At the ML-r2SCAN+rVV10 level, NiS6O2H4Cl2 in Pmc21 (remark: without LO-TO splitting) shows a top zone-centre optical mode of 3283 cm^-1. At the ML-r2SCAN+rVV10 level, barium magnesium fluoride in Cmc21 (remark: without LO-TO splitting) shows a top zone-centre optical mode of 529 cm^-1. According to ML-r2SCAN+rVV10, Eu2CaBi2 in Cmc21 (remark: without LO-TO splitting) has a top zone-centre optical mode of 181 cm^-1. At the ML-HSEsol level, Cs2Y2Zn2Bi2TeSe12 in P-1 (remark: without LO-TO splitting) shows a top zone-centre optical mode of 251 cm^-1. According to ML-r2SCAN+rVV10, Mg8Te3Se3S2 in R3m (remark: without LO-TO splitting) has a top zone-centre optical mode of 363 cm^-1. At the ML-r2SCAN+rVV10 level, SrP4S7 in Cm (remark: without LO-TO splitting) shows a top zone-centre optical mode of 559 cm^-1. At the ML-r²SCAN level, Ge(PO4)F in C2/c (remark: without LO-TO splitting) shows a top zone-centre optical mode of 1158 cm^-1. At the ML-r²SCAN level, Na3Bi2Si3P6 in I-43m (remark: without LO-TO splitting) shows a top zone-centre optical mode of 524 cm^-1. At the ML-r2SCAN+U level, CaFe2(P2O7)2 in C2/c (remark: without LO-TO splitting) shows a top zone-centre optical mode of 1254 cm^-1. According to ML-r²SCAN, Pt2Sn in I4/mmm (remark: without LO-TO splitting) has a top zone-centre optical mode of 184 cm^-1. At the ML-r²SCAN level, Ba3SrTi4V8O32 in C2/c (remark: without LO-TO splitting) shows a top zone-centre optical mode of 1010 cm^-1. According to ML-r2SCAN+rVV10, europium dibromide in Pnma (remark: without LO-TO splitting) has a top zone-centre optical mode of 153 cm^-1.